These calculated values have been blurred a little, so none is exact.

The approximate HSE06+SOC functional places the segregation energy relative to the bulk for silicon contacted by amorphous Ti$_{0.50}$Si$_{0.50}$ (sample 11) with Sb in place of Si at site 1 of plane 4 (4 neighboring Si atoms) at 0.20 eV.
If approximate r2SCAN (VASP, relaxed) is used for silicon contacted by amorphous Ti$_{0.62}$Si$_{0.38}$ (sample 2) with Sb in place of Si at site 2 of plane 3 (4 neighboring Si atoms), the resulting segregation energy relative to the bulk is -0.71 eV.
With approximate r2SCAN (Ansatz, unrelaxed, k points: 4), the segregation energy relative to the bulk for silicon contacted by amorphous Ti$_{0.50}$Si$_{0.50}$ (sample 10) with B in place of Si at site 2 of plane 3 (4 neighboring Si atoms) is -0.51 eV.
With exchange and correlation described by approximate HSE06 (Ansatz, unrelaxed), the segregation energy relative to the bulk for As for Si in plane 4 (site 6, with 4 Si as neighbours) at a contact of amorphous Ti0.50Si0.50 on Si, wide sample 6 is about -0.28 eV.
The segregation energy relative to the bulk that approximate r2SCAN (VASP, relaxed) assigns to sample 3 of silicon contacted by amorphous Ti$_{0.33}$Si$_{0.67}$ with the Si atom at site 2 of plane 1 (adjacent to 1 Ti and 4 Si) replaced by B is -0.46 eV.
Checked the approximate HSE06+SOC segregation energy relative to the bulk for wide model 7 of the a-Ti$_{0.50}$Si$_{0.50}$/Si interface with B_Si in plane 4 (site 8, 4 Si in the first shell) and got about -0.3 eV.
Checked the approximate r2SCAN (VASP, relaxed) segregation energy relative to the bulk for sample 14 of silicon contacted by amorphous Ti$_{0.50}$Si$_{0.50}$ with the Si atom at site 3 of plane 1 (adjacent to 4 Ti and 2 Si) replaced by As and got -0.94 eV.
Note that the approximate r2SCAN (VASP, relaxed) segregation energy relative to the bulk for silicon contacted by amorphous Pt$_{0.50}$Si$_{0.50}$ (sample 1) with Al in place of Si at site 1 of plane 1 (4 neighboring Si atoms) is -0.5 eV.
Evaluating the segregation energy relative to the bulk for sample 10 of silicon contacted by amorphous Ti$_{0.50}$Si$_{0.50}$ with the Si atom at site 2 of plane 1 (adjacent to 2 Ti and 2 Si) replaced by As with approximate r2SCAN (VASP, relaxed) gives about -1.3 eV.
This section concerns the S-on-Ge substitution with 6 Ti and 2 Ge neighbours in the film of the a-Ti$_{0.50}$Ge$_{0.50}$-on-Ge contact (site 9, sample 2), whose segregation energy relative to the bulk in approximate r2SCAN (VASP, relaxed) is about -2.25 eV.
